Every entry in this file is a machine-learned estimate of what the listed functional would return, not a calculated or measured result. Some random noise has been added.

If you need the defect-defect binding energy for the Sc-on-Mo substitution next to substitutional P on the Se site in 1L MoSe2 (remark: all defects neutral), estimated HSE gives 0.6 eV.
Here the binding energy for neutral defects (positive if bound) for a Si–Pd defect pair (Si_{O}–Pd_{i}) in α-OSn is given by estimated HSE as about 1.4 eV.
The estimated HSE result for the binding energy of the complex (neutral pair from neutral constituents, isolated defects minus complex) of Co_Ga-Se_P in gallium phosphide GaP is about 0.8 eV.
Estimated HSE | the Ni_Si–W_i center in 4H-SiC | association energy (neutral pair from neutral constituents, energy cost of separating the pair) | 6.65 eV
The estimated HSE result for the binding energy (positive if they attract) (between neutral defects) of Ba on Ti's site next to Si on O's site in anatase TiO2 (I41/amd) is about 3.4 eV.
Evaluating the binding energy of the complex (neutral pair from neutral constituents, positive = bound) for a nearest-neighbor Ru_i–Cl_i pair in zinc-blende BN with estimated HSE gives 3.58 eV.
For a system consisting of an added B atom on top of the layer paired with one Zr atom adsorbed on the sheet at nearest-neighbour distance in 1L MoSe2, the estimated HSE binding energy (cost of moving the two defects far apart, all species neutral) is 2.3 eV.
